{"compound": "amorphous Na-Si-O-N (cation ratio Na:Si = 53:47, N/(N+O) = 0.4)", "method": "ML-r2SCAN with HSE06's shift", "remark": "a learned potential made the glass; this method failed a lab check", "refractive index at 633 nm": 1.682}